Surrogate-model predictions

{"compound": "monoclinic HfO2", "space_group": "P21/c", "system": "complex of Ba on the Hf site and a vacant Hf site", "method": "ML-HSE06", "binding energy in the neutral charge state [eV]": 2.66}
{"compound": "wurtzite GaN", "space_group": "P63mc", "system": "one H atom in an interstitial position immediately neighbouring one Mn atom in an interstitial position", "method": "ML-predicted HSE06", "binding energy of the neutral pair [eV]": 1.34}
{"compound": "ZnTe", "space_group": "F-43m", "system": "P_Te-Sn_Zn pair", "method": "estimated HSE06", "remark": "shallow levels aren't counted", "ε(+1/-1) referenced to the valence band edge [eV]": 1.3}
{"compound": "quartz-type GeO2", "system": "S_O-Sn_Ge complex", "method": "ML-estimated HSE06", "charge-conserving binding energy for S_O(+2) + Sn_Ge(+1) → S_O–Sn_Ge(+3) [eV]": 0.81}